Estimated by a model fitted to DFT

Calculations on Mg in place of one C atom paired with a Ti atom occupying a Si site in 4H-SiC with ML-predicted HSE06 yield an equilibrium binding energy at the valence band's top of 0.89 eV.

Calculations on Sn on Si's site next to a vacancy of Hf in hafnon, HfSiO4 with estimated HSE06 yield a neutral binding energy of 1.1 eV.

With ML-predicted HSE06, we obtain for Si substituting for Hf beside Na on the Hf site in baddeleyite-type HfO2 a binding energy for Na_Hf(0) + Si_Hf(0) → Na_Hf–Si_Hf(0) of 1.48 eV.

Calculations on the B_Si-K_Si complex in alpha-quartz SiO2 in P3221 with ML-predicted HSE06 yield a binding energy of the neutral pair of 2.71 eV.

With surrogate HSE06, we obtain for a complex of one Sn atom in place of a host In atom and one Sb atom in place of a host In atom at nearest-neighbour separation in bixbyite In2O3 a binding energy (positive if they attract) (Fermi level at mid-gap) of -0.7 eV.

With ML-predicted HSE06, we obtain for the Ga_Zn-Fe_i complex in wurtzite ZnO in P63mc a defect-pair binding energy for Ga_Zn(+1) + Fe_i(+1) → Ga_Zn–Fe_i(+2) of -0.6 eV.

With surrogate HSE06, we obtain for one Sn atom in place of a host C atom and Si substituting for C side by side in diamond an energy lowering upon pairing, Si_C(0) + Sn_C(0) + 2 h⁺ → Si_C–Sn_C(+2) of -1.79 eV.

With surrogate HSE06, we obtain for C on O's site next to Cd on Ga's site in β-Ga2O3 a binding energy of the +5 complex of 3.74 eV.

Calculations on the Cd_Ga-Cl_i complex in wurtzite GaN with estimated HSE06 yield a binding energy (positive if they attract) (Cd_Ga(0) + Cl_i(+1) → Cd_Ga–Cl_i(+1)) of 0.48 eV.

With ML-predicted HSE06, we obtain for Br on N's site next to interstitial Ni in cubic BN a binding energy of the complex formed via Br_N(0) + Ni_i(-1) → Br_N–Ni_i(-1) of 2.49 eV.

With surrogate HSE06, we obtain for C on Ca's site next to S on F's site in CaF2 in Fm-3m a binding energy of the pair in charge state +3 of 1.62 eV.

Calculations on the C_N-N_Al complex in wurtzite AlN with estimated HSE06 yield a binding energy of the 0 complex of 2.96 eV.

Calculations on substitutional Zr on the Hf site and the Zr-on-O substitution side by side in HfZrO4 in Pc (an ordered alloy) with ML-estimated HSE06 yield a Fermi-level-dependent binding energy at the conduction band's bottom of 0.91 eV.

Calculations on F occupying one O site next to Nb occupying one Zn site in InGaZnO4 in P2/m (an ordered alloy) with estimated HSE06 yield a stabilization energy of the pair in F_O(+1) + Nb_Zn(+1) → F_O–Nb_Zn(+2) of -0.35 eV.

With ML-predicted HSE06, we obtain for an interstitial H atom next to a single Cu interstitial in silicon a binding energy (positive if they attract) (between neutral defects) of 1.68 eV.

Calculations on the Hf_Y-C_i pair in C-type Y2O3 with estimated HSE06 yield a neutral-state association energy of 2.29 eV.